crystal  symmetry  case  theory  remark  result
Re$_2$P in contact with Si (111)  -  -  ML-r2SCAN with HSE06 band edges  this method failed a lab check  electron barrier 0.51 eV
Tb$_2$O$_2$(CN$_2$)  P$\bar{3}$m1  -  ML-r²SCAN  -  hole mass 2.77 m_e
TlRaSnTaO6  F-43m  (110) surface  ML-r²SCAN  -  ionization potential 5.70 eV
interface of SrZr$_{0.5}$Ti$_{0.5}$O$_3$ with KNbO$_3$, pseudomorphic on KNbO$_3$(001)  -  -  an ML model of a dielectric-dependent hybrid + spin-orbit coupling  this method failed a lab check  electron barrier from the first layer into the second -1.48 eV
Y3Fe6SnGe6  Fmm2  (111) surface  ML-RPBE  -  adsorption energy of OH by RPBE -0.95 eV
MgRh3H  Pm-3m  -  ML-r²SCAN  -  estimated band gap 0.00 eV
Cu$_2$SbTe$_2$  P6$_3$/mmc  -  ML-HSE06  -  estimated band gap 0.00 eV
Zr (0001)/AlPO$_4$ (10$\bar{1}$2) interface  -  -  ML-r2SCAN+rVV10 with HSE06 band edges  -  electron barrier 2.54 eV
CaPd$_4$Si$_3$  P4/mmm  -  ML-r²SCAN  -  plasma frequency 5.24 eV
Ca$_7$Y$_6$F$_{31}$  R3  -  ML-r²SCAN  -  hole mass 12.3 m_e
Zn$_2$OS  R3m  -  ML-r2SCAN+rVV10  -  energy of formation -1.23 eV per atom
Y2Sc3Zn3Si2Pd7  P4/mbm  neutral Pd vacancy, Pd-rich  ML-r²SCAN  -  defect formation energy 1.71 eV
Cs$_2$Y$_2$SeS$_3$  P3m1  V$_{\mathrm{Y}}$  ML-r2SCAN with HSE06 band edges  further charges may be stable  transition level above valence band (0/-1) 0.88 eV
Hf2SnC  P63/mmc  -  ML-r²SCAN  -  resistivity at 300 K 14.9 μΩ cm
YRh$_2$Ge$_2$  I4/mmm  -  ML-r²SCAN  -  resistivity at 300 K 24.4 μΩ cm
CdMn$_2$I$_6$  P$\bar{3}$1m  -  ML-r2SCAN+U+rVV10 and HSE06  -  electronic permittivity 4.58
a-(TiO$_2$)$_{0.738}$(SiO$_2$)$_{0.193}$(La$_2$O$_3$)$_{0.07}$  -  -  ML-r2SCAN+rVV10  a learned potential made the glass  formation energy -3.32 eV/atom
a-(ZnO)$_{0.79}$(GeO$_2$)$_{0.185}$(Ga$_2$O$_3$)$_{0.026}$  -  -  ML-r2SCAN+rVV10  a learned potential made the glass  formation energy -1.63 eV/atom
Cd$_2$PbP$_4$  Pnma  (011)-oriented surface, from the bulk band edges  ML-r²SCAN  -  ionization potential 4.54 eV
Sc$_3$C$_2$  P$\bar{3}$m1  -  ML-r²SCAN  without LO-TO splitting  top optical phonon 534 cm⁻¹
CsSmS$_2$  P6$_3$/mmc  S$_{\mathrm{Cs}}$  ML-HSE06  further charges may be stable; 4f levels left out  transition level above valence band (0/-1) 1.18 eV
a-(Ta$_2$O$_5$)$_{0.317}$(SiO$_2$)$_{0.592}$(Nb$_2$O$_5$)$_{0.092}$  -  -  ML-r2SCAN with HSE06's shift  a learned potential made the glass; this method failed a lab check  estimated Tauc gap 4.71 eV
Si$_{22}$GaAsO$_{48}$  C2  -  ML-r²SCAN  -  bulk modulus 41.8 GPa
Ra6TaNb3Fe2O18  C2  -  ML-HSE06  -  electronic permittivity 4.65